GaB [No. 166] by ML-r²SCAN → formation energy 0.2 eV atom⁻¹
Im$\bar{3}$m Nb(110)/Fm$\bar{3}$m PbTe(110) stack by ML-r²SCAN+rVV10 (remark: this method failed a lab check) → work of interfacial separation 2.2 J/m2
Ti$_3$Si [No. 86] by ML-r²SCAN (remark: without LO-TO splitting) → maximum zone-center phonon frequency (no LO-TO splitting) 405 cm⁻¹
Y2Pd12Ga7 [P-6], (11-21) surface by ML-r²SCAN → E$_{surf}$ 1.4 J/m2
ScZrCr$_4$(10$\bar{1}$0) surface [No. 186] by ML-r²SCAN → E$_{vac}$ − E$_F$ 3.5 eV
SrYCuSe2Te [Cmcm], (011) surface by ML-r²SCAN → E$_{surf}$ 0.4 J/m2
(SiO$_2$)$_{0.729}$(Al$_2$O$_3$)$_{0.105}$(CaO)$_{0.166}$ glass by ML-r²SCAN+rVV10 (remark: a learned potential made the glass) → ΔE$_f$ -3.1 eV atom⁻¹
Sr$_2$Mg$_3$Zn$_{11}$Cu$_3$B$_4$ [No. 25] by ML-r²SCAN → plasma energy ħω_p 4.2 eV
F-43m AlP(110) on Pnma La2TiO5(001) by ML-r²SCAN+rVV10 with HSE06 band edges → barrier height for holes going from AlP to La$_2$TiO$_5$ 2.6 eV
GdMgV$_{26}$O$_{36}$ [No. 13] by ML-r²SCAN+U and HSE06 → low-frequency dielectric constant 14
K$_2$MgNp$_2$S$_6$ [No. 12] by ML-r²SCAN+rVV10 → valence-band hole effective mass 15 m_0
KRbCo2Br8 [Pm] by ML-r²SCAN+U+rVV10 → electron band mass 26 m_0
Pm-3m KMgF3(100) on P42/mnm SnO2(110), fit 2 by ML-r²SCAN+rVV10 with HSE06 band edges → barrier height for holes going from KMgF$_3$ to SnO$_2$ -2.1 eV
Ca2Gd2VZnBiO10 [P21/c] by ML-r²SCAN → valence-band hole effective mass 2.0 m_0
amorphous Sr52Sc29Si19 oxide by ML-HSE (remark: a learned potential made the glass) → estimated E$_g$ including tail states 4.8 eV
Ni$_{10}$Be$_{11}$Ir$_5$ [No. 123] by ML-r²SCAN, quasi-harmonic to first order → α$_V$/3 at 300 K (r2SCAN) 9 ppm/K
Sr$_{0.8}$Nb$_{0.2}$O$_{1.3}$ in contact with ML MoS$_2$ by ML-r²SCAN with hybrid band edges (remark: a learned potential made the glass; this method failed a lab check) → CBO (Sr$_{0.8}$Nb$_{0.2}$O$_{1.3}$ relative to MoS$_2$) 3.3 eV
MgCd3Te4 [P-43m], Li on Cd's site, in the growth that favours it most by ML-r²SCAN+rVV10 with HSE06 band edges (remark: further charges may be stable) → formation energy with the Fermi level at midgap 0.2 eV
LiMnOF$_2$ [No. 14] by ML-r²SCAN+U → estimated electronic band gap 1.6 eV
Mg$_3$Ni(0001) surface [No. 194] by ML-RPBE → hydrogen adsorption energy calculated with the RPBE functional -0.3 eV
glassy Ga$_{78}$Si$_{22}$ (at.%) by ML-HSE (remark: a learned potential made the glass) → estimated electronic band gap ignoring tail states 2.0 eV
amorphous SiO$_2$–HfO$_2$ dielectric stack incorporating a layer of Ti–Ca–O with cation fractions of 75% Ti and 25% Ca by ML-r²SCAN (remark: a learned potential made the glass; this method failed a lab check; the HfO2 is largely crystalline) → V$_{th}$ shift -0.27 V
Pd(110)–ML PtTe$_2$ interface by ML-r²SCAN+rVV10 → energy per unit area to separate the interface into unrelaxed slabs 2.1 J/m2
ordered CaSe$_{0.875}$S$_{0.125}$ [No. 2], P replacing Se by ML-HSE (remark: further charges may be stable) → transition level ε(0/−1) measured from the VBM 1.0 eV
MgZn in contact with HfO$_2$ by ML-r²SCAN (remark: a learned potential made the glass) → work per unit area to separate the interface without relaxation 1.9 J/m2
Si$_3$Pb$_9$O$_{14}$F$_{10}$ [No. 2] by ML-r²SCAN+U → electron band mass 2.3 m_0
Mg$_6$Sb$_5$(11$\bar{2}$0) surface [No. 167] by ML-r²SCAN+rVV10 → E$_{vac}$ − E$_F$ 4.5 eV
Th$_4$Ga$_3$Se [No. 139] by ML-r²SCAN+rVV10 → modulus of rigidity (G) 40 GPa
Pm-3m MgAg(100) on P63/mmc Ru(10-10) by ML-r²SCAN+rVV10 (remark: this method failed a lab check) → work of interfacial separation 3.2 J/m2
potassium metaphosphate [No. 60] by ML-r²SCAN → valence-band hole effective mass 9 m_0
SnTa$_2$Se$_4$ [No. 166] by ML-r²SCAN → plasma energy ħω_p 3.1 eV
MgTiO$_2$F$_2$ [No. 7] by ML-r²SCAN → estimated electronic band gap 3.4 eV